# Predictions of a model fitted to DFT for materials that may not exist (not first-principles results)

formula; space group; case; theory; result
Ag2Ir(131) slab; Cmcm, no. 63; -; an ML model of the study of adsorption in HSE06 (starting from r2SCAN's structures); H adsorption energy (HSE06) -0.59 eV
TaVAl; Amm2; (011) surface; ML-RPBE; DFT-RPBE adsorption energy E_ads of H -0.85 eV
SbSe; P-3m1; (0001) surface; ML-RPBE; DFT-RPBE adsorption energy E_ads of H 1.08 eV
Mg2Au2In(201) slab; P4/mbm, no. 127; -; an ML model of the study of adsorption in HSE06 (starting from r2SCAN's structures); S adsorption energy (HSE06) -1.14 eV